We used a machine-learned model to estimate what the named method would give for every value below; these are not calculations or measurements. Some random noise has been added.

The interfacial segregation energy (energy at the preferred interface site, taking the semiconductor interior as zero) that ML-estimated DFT-r2SCAN assigns to one indium atom in place of a host Ge atom sitting between the Pt film and the Ge (111) surface (remark: an idealized interface) is -0.8 eV.
We consider a defect pair of the O self-interstitial and O-site Cl in zircon-type hafnium silicate, for which the ML-estimated DFT-HSE06 binding energy (positive if they attract) (between neutral defects) is 2.6 eV.
For Te on O's site next to interstitial Mn in anatase TiO2 (I41/amd), we find the ML-estimated DFT-HSE06 binding energy Eb for neutral pair from neutral constituents (> 0 is attractive) to be about 0.3 eV.
ML-estimated DFT-HSE06 predicts the pair binding energy (neutral defects, positive means attraction) for a pair made of Hf replacing W and a S vacancy (Hf(W)–V(S)) in 2H-WS2 (P63/mmc) to be about 0.35 eV.
Using ML-estimated DFT-r2SCAN, we find that the work of separation for Pt (111) deposited over an amount of sulfur equivalent to 0.25 ML on TiO$_2$ (110) (rutile type) (remark: not checked against measurements) is about 0.05 J m-2.
Property: E<sub>bind</sub> (isolated defects minus complex) for neutral pair from neutral constituents; system: interstitial Ru next to interstitial Ti in diamond-cubic Ge (Fd-3m); ML-estimated DFT-HSE06 value: 1.89 eV.
With exchange and correlation described by ML-estimated DFT-HSE06, the interstitial detachment energy (cost of moving the added interstitial far from the cluster, all species neutral) for diamond cubic Si (Fd-3m) containing the palladium interstitial attached to a monovacancy with four N substituted in its first shell is 0.66 eV.
Q: What is the ML-estimated DFT-HSE06 total association energy (energy released when the vacancy and all dopants come together, all species neutral) for the dopant-decorated vacancy N2C2V in diamond cubic Si (Fd-3m)? A: 6.24 eV.
ML-estimated DFT-HSE06 predicts the binding energy (positive if they attract) (between neutral defects) for the chlorine–phosphorus complex (Cl(Ge)–P(Ge)) in germanium to be about 1.4 eV.
The ML-estimated DFT-r2SCAN number for the relaxed adhesion energy (work per area to split the interface, minimized over which surface keeps the impurity) of the interface between NiAl (110) and N-terminated TaN (11$\bar{2}$1) (ε-TaN type) containing an amount of boron equivalent to 3/4 ML (remark: not checked against measurements) is about 2.87 J m-2.
For an interstitial gold atom at the plane of contact between Zr$_2$Si and Si (111) (remark: an idealized interface), the segregation energy (energy change on moving the dopant from inside the semiconductor to its most stable interface site) expected from ML-estimated DFT-r2SCAN is -2.24 eV.
In ML-estimated DFT-HSE06, the pair binding energy (neutral pair from neutral constituents, > 0 is attractive) associated with Pt_Si-Ag_Ge in zinc blende Si₀.₅Ge₀.₅ (F-43m, ordered alloy structure) is 0.4 eV.
If ML-estimated DFT-HSE06 is used for a Hf–H defect pair (Hf_Ge–H_i) in α-Ge, the resulting binding energy for neutral defects (positive = bound) is 1.41 eV.
